Estimates for ideal, clean interfaces

compound; method; remark; work of separation [J/m²]
scandium antimonide (100) grown on indium phosphide (100); estimated r2SCAN+rVV10; this method failed a lab check: work of separation; 1.31